Estimates for ideal, clean interfaces

Immm CsO(010) on F-43m CdS(111)A
functional: ML-r²SCAN+rVV10
ideal work of separation (W_sep): 0.68 J m-2

rhombohedral SrSn₂As₂(0001)/rhombohedral KLaTe₂(0001)
functional: ML-r²SCAN+rVV10
remark: this method failed a lab check: work of separation
ideal work of separation (W_sep): 0.25 J m-2

C15 YPt₂(100)/tetragonal NbAs(001)
functional: ML-r²SCAN+rVV10
ideal work of separation (W_sep): 3.51 J m-2

tetragonal MoSi₂(001)/rock-salt LaBi(100)
functional: ML-r²SCAN+rVV10
ideal work of separation (W_sep): 1.63 J m-2

Sr(001) on GaN(10−10) (wurtzite structure)
functional: ML-r²SCAN+rVV10
remark: this method failed its lab check
separation work: 1.58 J m-2

Pm-3m HfIr3(110) on P-421c Pd4Se(100)
functional: ML-r²SCAN+rVV10
ideal work of separation (W_sep): 4.5 J m-2

cubic Nb₃Al₂C(100)/orthorhombic HfSi₂(010)
functional: ML-r²SCAN+rVV10
ideal work of separation (W_sep): 3.79 J m-2

tetragonal V₈N(110)/cubic GeTe(100)
functional: ML-r²SCAN+rVV10
remark: this method failed a lab check: work of separation
ideal work of separation (W_sep): 3.46 J m-2